Machine-learning estimates, not calculations

Q: What does estimated r²SCAN+rVV10 give for P4/mmm Sr2Nb5O9(001) on Fdd2 Y3Ge5(001)?
A: The work of separation is 1.25 J/m².